## orthorhombic CoBeBaF7 in #51
ML-r2SCAN+U results
predicted electronic band gap: 2.6 eV

## tetragonal Sr5S3 in #129
ML-r2SCAN meta-GGA results
predicted electronic band gap: 0.0 eV